| Compound | Space group | System | Method | Workfunction [eV] |
|---|---|---|---|---|
| Tc5BeSi2(101) surface | I4/mcm | - | ML-r2SCAN+rVV10 | 4.8 |
| MnFeGe2 | Amm2 | (100) surface | ML-DFT-r2SCAN | 4.4 |
| Sc3B4(123) surface | Immm | - | ML-r2SCAN+rVV10 | 3.4 |
| OMgCuAl(114) surface | I-4m2 | - | ML-DFT-r2SCAN | 3.5 |
| TaMo2(10-12) surface | P6/mmm | - | ML-DFT-r2SCAN | 4.0 |
| Sc3CoAg(001) surface | Fmmm | - | ML-DFT-r2SCAN | 3.4 |
| Nb2Ge3(100) surface | Pmmn | - | ML-r2SCAN+rVV10 | 4.5 |
| Mn2Co4SiAs | Pm | (100) surface | ML-DFT-r2SCAN | 4.3 |
| La5RhZn2(010) surface | Pbam | - | ML-DFT-r2SCAN | 2.8 |
| Ca3Mg3Zn2(10-11) surface | P-62m | - | ML-DFT-r2SCAN | 3.0 |
| Zr9Si5(10-13) surface | P6_3/m | - | ML-DFT-r2SCAN | 3.7 |
| Hf4ZrC5(10-110) surface | R-3m | - | ML-DFT-r2SCAN | 4.2 |